Surrogate-model predictions

Formula & Method & Remark & Work of separation [J/m²] \\
\hline
Rh(110) grown on CoSn$_2$(110) & ML-estimated r2SCAN+rVV10 & - & 3.72 \\
Pt(100) grown on Fe$_2$B(001) & ML-estimated r2SCAN+rVV10 & - & 5.15 \\
Fd-3m NdMg2(111) on P63/mmc Na3Sb(10-10) & ML-estimated r2SCAN+rVV10 & this method failed a lab check: work of separation & 0.74 \\
Ti$_5$Te$_4$(110) grown on YGe(111) & ML-estimated r2SCAN+rVV10 & - & 1.03 \\
WP$_2$(111) grown on TaS$_2$(0001) & ML-estimated r2SCAN+rVV10 & - & 1.09 \\
Ca(111) on SrF2(110) (fluorite structure) & ML-estimated r2SCAN+rVV10 & this method failed a lab check: a work of adhesion's change between two substrates & 0.57 \\
LuPd(111) grown on Ta$_2$O$_5$(100) & ML-estimated r2SCAN+rVV10 & this method failed a lab check: work of separation & 1.8 \\
PrMg(110) grown on Co$_2$FeAl(110) & ML-estimated r2SCAN+rVV10 & - & 3 \\
I4/mmm Y2BiO2(101) on Pm-3m RuAl(110) & ML-estimated r2SCAN+rVV10 & - & 1.66 \\
Sc$_5$Ge$_3$(10$\bar{1}$0) grown on Cr$_2$AlC(0001) & ML-estimated r2SCAN+rVV10 & - & 4.02 \\
Pt(111) grown on MoN(10$\bar{1}$0) & ML-estimated r2SCAN+rVV10 & - & 3.38 \\
Pnma SrRuO3(010) on P-43m Cu3TaSe4(100) & ML-estimated r2SCAN+rVV10 & this method failed a lab check: work of separation & 1.13 \\
AuZn(111) grown on Sc$_5$Ge$_3$(0001) & ML-estimated r2SCAN+rVV10 & - & 3.24 \\
Co$_2$B(101) grown on MgPd(110) & ML-estimated r2SCAN+rVV10 & - & 2.93 \\
SnSe(010) (Cmcm) grown on As$_2$O$_5$(100) & ML-estimated r2SCAN+rVV10 & - & 1.34 \\
PdCoO$_2$(0001) grown on TaO$_2$(110) & ML-estimated r2SCAN+rVV10 & - & 2.71 \\
CoPt(001) grown on ZnSiAs$_2$(110) & ML-estimated r2SCAN+rVV10 & this method failed a lab check: work of separation & 3.22 \\
ZnPtF$_6$(01$\bar{1}$2) grown on Sr$_3$P$_2$O$_8$(0001) & ML-estimated r2SCAN+rVV10 & - & 0.48 \\
interface between CoAl(110) and NbC(001) & ML-estimated r2SCAN+rVV10 & this method has passed no lab check, and failed one on pairs that react & 2.67 \\
Ca(111) grown on Nb$_2$Se(001) & ML-estimated r2SCAN+rVV10 & - & 1.35 \\
Tb(10$\bar{1}$1) grown on TiB$_2$(0001) & ML-estimated r2SCAN+rVV10 & - & 4.47 \\
Ru(10$\bar{1}$1) grown on NbPd$_3$(112) & ML-estimated r2SCAN+rVV10 & - & 5.08 \\
Pd$_4$S(110) grown on Cu(111) & ML-estimated r2SCAN+rVV10 & - & 3.24 \\
HfTe$_5$(010) grown on ZrTe$_5$(010) & ML-estimated r2SCAN+rVV10 & - & 0.32 \\
Ag(110) grown on SrMg$_2$As$_2$(10$\bar{1}$1) & ML-estimated r2SCAN+rVV10 & this method failed a lab check: work of separation & 1.31 \\
ThCl$_4$(101) grown on PbF$_2$(110) & ML-estimated r2SCAN+rVV10 & - & 0.56 \\
Ti$_3$InN(110) grown on AlF$_3$(01$\bar{1}$2) & ML-estimated r2SCAN+rVV10 & this method failed a lab check: work of separation & 1.19 \\
BiOBr(001) grown on PbSe(100) & ML-estimated r2SCAN+rVV10 & - & 0.29 \\
LaH$_2$(110) grown on V$_3$S(110) & ML-estimated r2SCAN+rVV10 & - & 1.62 \\
interface between Ti(0001) and PdSi(111) & ML-estimated r2SCAN+rVV10 & this method has passed no lab check, and failed one on pairs that react & 4.06 \\
HfH$_2$(112) grown on SrTiO$_3$(110) & ML-estimated r2SCAN+rVV10 & this method failed a lab check: work of separation & 1.99 \\
Ni(111) grown on Cu$_3$Sn(001) & ML-estimated r2SCAN+rVV10 & - & 3.13 \\